{"compound": "Ni14InMg3Ba2Ge6", "space_group": "Pmmm, No. 47", "system": "(001)-oriented surface", "method": "ML-DFT (r2SCAN)", "surface formation energy [J m⁻²]": 0.52}